Formula; Theory; Remark; Work of separation [J/m2]
film of niobium(100) [Im-3m] on platinum silicide (011) [Pnma]; ML-r2SCAN+rVV10; this method failed a lab check; 3.95